Surrogate-model predictions for real and hypothetical materials

| compound | symmetry | theory | remark | result |
|---|---|---|---|---|
| Y(O2)F4 | P-1 | ML-r2SCAN+rVV10 | - | incompressibility 37.4 GPa |
| glassy La2O3-SiO2-Nb2O5 (33.3 mol% SiO2 and 10.8 mol% Nb2O5, balance La2O3) | - | ML-r2SCAN+rVV10 | a learned potential made the glass | formation energy per atom -3.52 eV per atom |